# Values estimated by a neural network for possibly hypothetical materials

Formula  Space group  Functional  ħω_p [eV]
Y8Pu4Ag3Te15  Amm2  ML-r²SCAN+rVV10  1.17
hexagonal GaTiB$_4$  P6/mmm  ML-r2SCAN meta-GGA  5.45
hexagonal PrCuSb$_2$  P-6m2  ML-r²SCAN+rVV10  4.62
hexagonal Sr$_5$Ca$_5$B$_4$O$_8$  P-6  ML-r2SCAN meta-GGA  1.31